Estimates for ideal, clean interfaces

Within estimated r2SCAN+rVV10, TaIr3(100) [Pm-3m] on Ni3N(0001) [P6_322] is found to have a separation work of 5.5 J/m^2.
Pt(111) [Fm-3m] on NiSb(0001) [P6_3/mmc] was studied in estimated r2SCAN+rVV10, where its separation work equals 3.8 J/m^2.